Si2SnBiSbO10 (P-1), (110) surface, from the bulk band edges
functional: ML-r²SCAN
ionization potential (IP): 7.9 eV

AlCo<sub>4</sub>LiSe<sub>8</sub> (F-43m, #216)
functional: ML-r²SCAN
average electron effective mass: 0.8 m0